Machine-learning estimates, not calculations

Calculations on a Cu-on-Zr substitution adjacent to the F interstitial in HfZrO$_4$ (space group Pc) (an ordered alloy) with estimated HSE06 (remark: shallow levels aren't counted) yield a (-3/-2) level relative to the valence band maximum of 2.38 eV. Calculations on a Mg-on-Si substitution adjacent to a S-on-N substitution in beta-Si$_3$N$_4$ (space group P6$_3$/m) with estimated HSE06 (remark: shallow levels aren't counted) yield a (0/+1) level relative to the valence band maximum of 0.67 eV. With estimated HSE06, we obtain for a B-on-In substitution adjacent to the Mn interstitial in bixbyite In$_2$O$_3$ (space group Ia$\bar{3}$) (remark: shallow levels aren't counted) a (+2/+3) level relative to the valence band maximum of 1.5 eV. With ML-predicted HSE06, we obtain for N at a substitutional site adjacent to O at a substitutional site in diamond-cubic Ge (space group Fd$\bar{3}$m) (remark: shallow levels aren't counted) an acceptor ionization energy (-1/0) of 0.68 eV. With ML-predicted HSE06, we obtain for a Zr-on-Al substitution adjacent to the vanadium interstitial in w-AlN (remark: shallow levels aren't counted) an acceptor ionization energy (-1/0) of 5.03 eV. With ML-estimated HSE06, we obtain for an O vacancy adjacent to the C interstitial in wurtzite ZnO (remark: shallow levels aren't counted) a (0/+1) level relative to the valence band maximum of 1.91 eV. With ML-estimated HSE06, we obtain for a La-on-B substitution adjacent to a P-on-B substitution in h-BN (space group P6$_3$/mmc) (remark: shallow levels aren't counted) an acceptor ionization energy (-1/0) of 4.81 eV. Calculations on a Zn-on-Si substitution adjacent to a Si vacancy in 4H-SiC with ML-estimated HSE06 (remark: shallow levels aren't counted) yield a (-4/-3) level relative to the valence band maximum of 3.08 eV. With ML-predicted HSE06, we obtain for Lu on Ge's site next to O on Ge's site in alpha-quartz GeO2 (space group P3121) (remark: shallow levels aren't counted) a (+1/+2) level relative to the valence band maximum of 0.64 eV. With surrogate HSE06, we obtain for a Cu-on-Y substitution adjacent to the Cu interstitial in C-type Y$_2$O$_3$ (remark: shallow levels aren't counted) a (+2/+3) level relative to the valence band maximum of 0.3 eV. Calculations on a Hf-on-Zr substitution adjacent to the Mn interstitial in monoclinic ZrO$_2$ with ML-estimated HSE06 (remark: shallow levels aren't counted) yield an acceptor ionization energy (-1/0) of 4.54 eV. With ML-predicted HSE06, we obtain for a Cl-on-P substitution adjacent to the Ni interstitial in zinc-blende GaP (space group F$\bar{4}$3m) (remark: shallow levels aren't counted) a (+1/+2) level relative to the valence band maximum of 1.32 eV. Calculations on N on O's site next to Se on O's site in rutile SnO2 (space group P42/mnm) with ML-HSE06 (remark: shallow levels aren't counted) yield an acceptor ionization energy (-1/0) of 2.51 eV. Calculations on O at a substitutional site adjacent to a native C interstitial in cubic diamond (C) with surrogate HSE06 (remark: shallow levels aren't counted) yield an acceptor ionization energy (-1/0) of 3.72 eV. With ML-predicted HSE06, we obtain for O on the Ti site adjacent to a S-on-O substitution in rutile TiO$_2$ (remark: shallow levels aren't counted) a (+2/+4) level relative to the valence band maximum of 1.55 eV. Calculations on Fe on Al's site next to interstitial Cr in α-Al2O3 (space group R-3c) with estimated HSE06 (remark: shallow levels aren't counted) yield a (+2/+3) level relative to the valence band maximum of 1.53 eV. Calculations on Zr on In's site next to a vacancy of As in CuAu-I ordered InGaAs2 (space group P-4m2) (an ordered alloy) with ML-estimated HSE06 (remark: shallow levels aren't counted) yield a (0/+1) level relative to the valence band maximum of 0.45 eV. Calculations on a Cd-on-Si substitution adjacent to the H interstitial in α-quartz SiO$_2$ with ML-predicted HSE06 (remark: shallow levels aren't counted) yield an acceptor ionization energy (-1/0) of 1.7 eV. Calculations on a N-on-O substitution adjacent to a Hf vacancy in baddeleyite-type HfO$_2$ with surrogate HSE06 (remark: shallow levels aren't counted) yield a (-5/-3) level relative to the valence band maximum of 3.26 eV. Calculations on a Ta-on-Ga substitution adjacent to an As vacancy in cubic GaAs with ML-HSE06 (remark: shallow levels aren't counted) yield a (+2/+3) level relative to the valence band maximum of 0.07 eV. With ML-predicted HSE06, we obtain for Si on In's site next to Te on O's site in InGaZnO4 (space group P2/m) (an ordered alloy) (remark: shallow levels aren't counted) a (+1/+3) level relative to the valence band maximum of 0.95 eV. Calculations on La on Ga's site next to N on O's site in beta-Ga2O3 (space group C2/m) with ML-HSE06 (remark: shallow levels aren't counted) yield an acceptor ionization energy (-1/0) of 2.45 eV. With ML-estimated HSE06, we obtain for a Sc-on-Zn substitution adjacent to a Zn vacancy in cubic ZnSe (remark: shallow levels aren't counted) an acceptor ionization energy (-1/0) of 0.37 eV. Calculations on Cu on Cd's site next to Mg on Cd's site in zinc-blende CdTe (space group F-43m) with surrogate HSE06 (remark: shallow levels aren't counted) yield an acceptor ionization energy (-1/0) of 0.28 eV. Calculations on a P-on-La substitution adjacent to a La vacancy in hexagonal La$_2$O$_3$ (space group P$\bar{3}$m1) with surrogate HSE06 (remark: shallow levels aren't counted) yield a (-1/+1) level relative to the valence band maximum of 1.33 eV. Calculations on a Fe-on-Ti substitution adjacent to the Cu interstitial in tetragonal SrTiO$_3$ (space group I4/mcm) with surrogate HSE06 (remark: shallow levels aren't counted) yield a (+3/+4) level relative to the valence band maximum of 0.33 eV. With surrogate HSE06, we obtain for a Cl-on-P substitution adjacent to a Nb-on-In substitution in zinc-blende InP (remark: shallow levels aren't counted) a (+1/+2) level relative to the valence band maximum of 1.06 eV. Calculations on a F-on-O substitution adjacent to a Li-on-Ce substitution in cubic CeO$_2$ with estimated HSE06 (remark: shallow levels aren't counted) yield a (+1/+2) level relative to the valence band maximum of 0.71 eV. Calculations on a S-on-Te substitution adjacent to a Te vacancy in ZnTe (space group F$\bar{4}$3m) with ML-HSE06 (remark: shallow levels aren't counted) yield a (0/+2) level relative to the valence band maximum of 1.01 eV. Calculations on Sn on Si's site next to interstitial Fe in diamond cubic Si (space group Fd-3m) with estimated HSE06 (remark: shallow levels aren't counted) yield a (0/+1) level relative to the valence band maximum of 0.79 eV. Calculations on an O-on-N substitution adjacent to the vanadium interstitial in wurtzite GaN with ML-predicted HSE06 (remark: shallow levels aren't counted) yield a (+3/+4) level relative to the valence band maximum of 0.59 eV. Calculations on C on Si's site next to Ca on Si's site in ZrSiO4 (space group I41/amd) with surrogate HSE06 (remark: shallow levels aren't counted) yield a (+1/+2) level relative to the valence band maximum of 0.55 eV.